Estimates, from a fitted model

ML-estimated elastic stiffness c_13 [gigapascals]
NaYbHgF6: 43.2
Sr5LaRh: 11.7
Ni3Mo2H2O10: 62
HgBrF: 24.3
Sr2Eu: 11.6
SrAs: 24.4
MnBe2: 43.6
hexagonal CBr3 [P63/m]: 4.25